Surrogate-model predictions

compound, theory, W_sep [J/m²]
LaMg3(111)/HoMg(110) interface, surrogate r2SCAN+rVV10, 1.73
Cu(111)/ScS(100) interface, surrogate r2SCAN+rVV10, 1.62